Machine-learning estimates, not calculations

Q: What does ML-estimated HSE06 give for La occupying one Zn site adjacent to a single Cu atom replacing Zn in wurtzite ZnO (remark: shallow levels aren't counted)?
A: The +1/0 charge-state transition energy above the VBM is 2.23 eV.

Task: estimate the ML-HSE06 result for the nearest-neighbour configuration of B substituting for Si and a single C interstitial in alpha-quartz SiO2.
Answer: binding energy at E_F = the conduction band's bottom -0.95 eV

Q: What does surrogate HSE06 give for substitutional As on the Mo site in the first coordination shell of the Ta_Mo substitutional defect in 2H-MoS2 (P63/mmc)?
A: The neutral binding energy is 0.43 eV.

Q: What does ML-estimated HSE06 give for a Cl_C substitution next to a H atom at an interstitial site in 3C-SiC?
A: The energy gain upon Cl_C(+1) + H_i(-1) → Cl_C–H_i(0) is 1.48 eV.